Machine-learning estimates for materials that may not exist.

[ML-r2SCAN] Nb6C5 on β-Ga2O3(001): interface energy E_int = 1.0 J m⁻²
[ML-r2SCAN] MgCu2 on Cd2SeTe(001): interface energy E_int = 0.1 J m⁻²
[ML-r2SCAN] interface between RhPb and CdZnTe2 (001): interface energy E_int = 0.5 J m⁻²
[ML-r2SCAN] YIr on GaAs(110): interface energy E_int = -0.2 J m⁻²
[ML-r2SCAN] interface between TiB and Cd2SeTe (001): interface energy E_int = 0.9 J m⁻²
[ML-r2SCAN] ZrGa on GaAs(110): interface energy E_int = 0.2 J m⁻²
[ML-r2SCAN] interface between HfGa2 and c-BN (110): interface energy E_int = 3.1 J m⁻²
[ML-r2SCAN] RhPb2 on Si(111): interface energy E_int = 0.0 J m⁻²